Predictions of a model fitted to DFT

Compound & Symmetry & System & Method & Remark & Result \\
\hline
Al$_{0.4375}$In$_{0.5625}$P/Al$_{0.9375}$In$_{0.0625}$As interface, strained to GaAs (001) & - & - & ML-HSE06+SOC & this method failed a lab check & hole barrier from the first layer into the second -0.23 eV \\
VIr$_3$/InAlAs$_2$(001) stack & - & - & ML-r²SCAN with HSE06 band edges & this method failed a lab check & electron barrier 0.64 eV \\
Si7IrO16 & P-1 & (001) surface & ML-DFT-r2SCAN & - & surface energy 1.03 J/m² \\
indium(101) deposited on rutile-type germanium dioxide (101) & - & - & ML-r²SCAN+rVV10 with HSE06 band edges & - & electron barrier 0.54 eV \\
KSrScO$_4$ & I4mm & - & ML-DFT-r2SCAN & - & shear modulus 41.5 GPa \\
PbMg$_7$Hg$_8$O$_{16}$ & C2/m & - & ML-DFT-r2SCAN & - & estimated band gap 1.33 eV \\
P$_8$H$_{12}$ClI$_3$O$_3$S & P2$_1$ & - & ML-r²SCAN+rVV10 & - & electron effective mass 2.8 electron masses \\
ML indium monoselenide supported on Td-MoTe$_2$ & - & - & ML-r²SCAN+rVV10 with HSE06 band edges & this method failed a lab check & electron barrier 0.73 eV \\
BaP$_4$O$_{11}$ & P$\bar{1}$ & - & ML-r²SCAN+rVV10 & - & bulk modulus 38.8 GPa \\
tysonite LaF$_3$ & P$\bar{3}$c1 & - & ML-r²SCAN+rVV10 & - & bulk modulus 113 GPa \\
NaMn(PO$_4$)F$_2$ & Cmcm & - & ML-r²SCAN+rVV10 & - & estimated band gap 1.52 eV \\
AlIn$_3$As$_2$PbO$_{12}$ & C2/c & - & ML-DFT-r2SCAN & - & electron effective mass 0.57 electron masses \\
Hg$_{0.5625}$Cd$_{0.4375}$S$_{0.375}$Te$_{0.625}$/CdS$_{0.6875}$Se$_{0.125}$Te$_{0.1875}$ interface, strained to In$_{0.4375}$Al$_{0.5625}$Sb (001) & - & - & ML-HSE06+SOC & this method failed a lab check & hole barrier from the first layer into the second 0.45 eV \\
TiMo$_3$Te$_2$N$_2$ & P2$_1$/m & - & ML-DFT-r2SCAN & - & bulk modulus 65 GPa \\
Hg$_{0.25}$Zn$_{0.625}$Mg$_{0.125}$Se/In$_{0.875}$Al$_{0.125}$As$_{0.5625}$P$_{0.4375}$ interface, strained to InP (001) & - & - & ML-HSE06+SOC & this method failed a lab check & electron barrier from the first layer into the second 0.04 eV \\
Sr3Pd2Ga9 & Immm & (010) surface & ML-DFT-r2SCAN & - & adsorption energy of O by r2SCAN -1.36 eV \\
MgSnSe$_2$ & Pnma & - & ML-r²SCAN+rVV10 & - & hole mass 0.80 m_e \\
zirconium(0001) deposited on BaO-terminated barium zirconate (001) & - & - & ML-r²SCAN+rVV10 & this method failed a lab check & work of separation 1.28 J/m² \\
NaAuTeSe$_3$ & P2$_1$/m & Na vacancy defect, growth conditions most conducive to defect formation & ML-r²SCAN+rVV10 with HSE06 band edges & further charges may be stable & formation energy with Fermi level in mid gap 0.51 eV \\
ordered YCu$_2$Ge$_{0.5}$Si$_{1.5}$ & P$\bar{4}$m2 & - & ML-DFT-HSE06 & - & estimated band gap 0.00 eV \\
KCeTiO$_4$ & P4/nmm & - & ML-r²SCAN+U & - & estimated band gap 0.49 eV \\
K2Ce3O6 & C2/m & - & ML-DFT-HSE06 & - & estimated band gap 0.00 eV \\
Mo2Re3O2N8H5 & P3m1 & - & ML-r²SCAN+rVV10 & - & formation energy -0.69 eV per atom \\
YbMg$_7$Cu$_7$Po & R$\bar{3}$m & (0001) face & ML-RPBE & - & surface energy 0.26 J/m² \\
Na$_2$Sr(O$_2$)$_2$ & I$\bar{4}$2d & Rb-for-Sr substitution & an ML model of the study of a defect (r²SCAN, against HSE06's band edges) & further charges may be stable & defect's formation energy in mid-gap, under the growth that favours it -0.31 eV \\
GeSe & Pnma & (210) face & ML-r²SCAN+rVV10 & - & ionization energy 5.16 eV \\
Ir with Tl in solid solution (600 K) & - & - & ML-DFT-r2SCAN & - & free energy of segregation to grain boundaries -1.14 eV \\
LiInN & P63/mmc & - & ML-DFT-r2SCAN & - & bulk modulus 87 GPa \\
Cs$_2$Sr(N$_3$)$_4$ & Cmcm & (110) face, from the bulk band edges & ML-DFT-HSE06 & - & ionization energy 5.73 eV \\
I4/mmm In(110) on F-43m GaP(100), fit 2 & - & - & ML-r²SCAN+rVV10 with HSE06 band edges & this method failed a lab check & electron barrier 1.42 eV \\
GaHS & P622 & - & ML-r²SCAN+rVV10 & - & formation energy -0.46 eV per atom \\
V2Cr4Zn3C3 & C2/c & - & ML-DFT-r2SCAN & - & estimated band gap 0.00 eV \\